Estimates, from a fitted model

Columns: ML-estimated enthalpy of formation [eV/at.]; ML-estimated volume per atom V₀ [Å³]
ThIn₂ is -0.42, 27
K2AgPuCl6 is -2.0, 29
protactinium pentafluoride (PaF₅) is -3.9, 15.4
Th₆Dy₂₃ is -0.05, 32
Na₂US₄ is -1.4, 24
monoclinic PuSi₂O₆ [P2₁/c] is -3.3, 13.2
Y₂U₂O₉ is -3.7, 13.7
plutonium disulfide (PuS₂) is -1.9, 21
Th₃Al₂P₆ is -1.3, 22
ThHgMo₂O₉ is -2.3, 14.6
monoclinic USO₅ [P2₁/m] is -2.4, 14.9
calcium uranate (CaUO₄) is -3.4, 13.3
NpSn is -0.42, 27
BeO₄U is -3.2, 12.9
MgH₈UO₈ is -1.7, 9.7
tetragonal U₃Ge [I4/mcm] is -0.25, 21